# Output of a DFT surrogate for possibly hypothetical materials (not simulated directly)

According to ML-r2SCAN+rVV10, a single Cd ↔ Mg site swap in ordered Mg0.2Hg0.4Cd0.4Se [I-4m2] (charge: 0) has an energy to exchange two nearby atoms of -0.07 eV.

According to ML-r2SCAN+rVV10, Zn4O(VO4)2 [P2_1/c] has a formation energy of -2.10 eV per atom.

At the ML-r2SCAN meta-GGA level, MgIn6Ga2 [Immm] shows a bulk modulus of 43.4 GPa.

At the ML-r2SCAN meta-GGA level, Mg3Bi on amorphous ZrO2 (remark: a learned potential made the glass) shows a unrelaxed work of separation of 1.81 J/m².

According to ML-HSE06 hybrid DFT, B2Te2PdSe2O12 [P2_1/c] has an electronic permittivity of 3.51.

At the ML-r2SCAN+rVV10 level, the (101) surface of GeSiSe3 [C2/m] shows an ionization potential of 5.39 eV.

At the ML-r2SCAN meta-GGA level, Nb6InSi [P-4] shows a formation energy of -0.21 eV per atom.

According to an ML model of the study of adsorption in HSE06+D4 (starting from r2SCAN's structures), the (201) surface of WZn3 [P-421m] has an adsorption energy of CO by HSE06+D4 of -2.39 eV.

At the ML-r2SCAN meta-GGA level, Si4GeN2 [Cmcm] shows a resistivity at 300 K of 38.2 μΩ cm.

At the ML-r2SCAN+rVV10 level, Pt(111) on rutile-structured TiO2(101) (remark: this method failed a lab check) shows a work of separation of 1.13 J/m².

According to ML-r2SCAN meta-GGA, RbZn4SbTe3O16 [P2/m] has an estimated band gap of 1.82 eV.

According to ML-r2SCAN with hybrid band edges, amorphous Hf0.7La0.3O1.13N0.48 on monolayer MoS2 (remark: a learned potential made the glass; this method failed a lab check) has an electron barrier of 2.61 eV.

At the ML-r2SCAN meta-GGA level, the (0001) facet of CuSr2O3 [P-3m1] shows a surface energy of 0.80 J/m².

According to ML-r2SCAN meta-GGA, the (11-1) facet of yttrium monosilicate [C2/c] has an ionization potential of 6.31 eV.

According to ML-r2SCAN+U, HgSc2F10 [Pc] (remark: without LO-TO splitting) has a highest zone-center phonon frequency of 632 cm⁻¹.

At the ML-r2SCAN meta-GGA level, Ge5FePd6 [Immm] shows a formation energy of -0.23 eV per atom.

According to ML-r2SCAN meta-GGA, the (112) surface of ZnCoTe2 [P-4m2] has an ionization potential of 5.17 eV.

At the ML-r2SCAN+rVV10 level, the (100) facet of HfPt2 [Fd-3m] shows a work function of 4.39 eV.

According to ML-r2SCAN meta-GGA, V3Rh on AlAs(110) has an interface energy of 1.13 J/m².

According to ML-r2SCAN+rVV10, a-W0.91Ti0.09O2.91 (remark: a learned potential made the glass) has a formation energy of -2.28 eV/atom.

At the ML-HSE06 hybrid DFT level, a-Ti0.59Ga0.26Y0.15O1.795 (remark: a learned potential made the glass) shows an estimated gap with tail states of 4.14 eV.

According to ML-r2SCAN meta-GGA, a neutral Mn vacancy defect (VMn) in Ta2MoMn [Pmma] (Mn-rich) has a formation energy of 2.36 eV.

At the ML-r2SCAN meta-GGA level, the (11-20) surface of Hf3ZrC2Te2 [P3m1] shows an adsorption energy of H by r2SCAN of -1.06 eV.

At the ML-HSE06 with spin–orbit coupling level, a GaAs0.4375P0.5625/Hg0.4375Zn0.5Mg0.0625Se0.8125Te0.1875 heterostructure grown on GaAs(001) (remark: this method failed a lab check) shows an electron barrier from the first layer into the second of -0.92 eV.